## NaBiFeNbO6 in R3
ML-HSE results
electronic polarisability: 16.9 Å³ per formula unit

## FNRu in P2_1/c
ML-r²SCAN results
electronic polarisability: 5.64 Å³ per formula unit